# Learned estimates of DFT results for known or invented materials (not first-principles results)

- (10-11) Hf2ZrNb14N4 surface (P6_3/m): ML-r2SCAN meta-GGA WF 3.71 eV
- (010) Al2Pt4I surface (Cmcm): ML-r2SCAN+rVV10 WF 4.77 eV
- (010) AgMnThSe4 surface (Imma): ML-r2SCAN meta-GGA WF 5.38 eV
- (100) Ca6AgZn5 surface (Cmmm): ML-r2SCAN meta-GGA WF 3.12 eV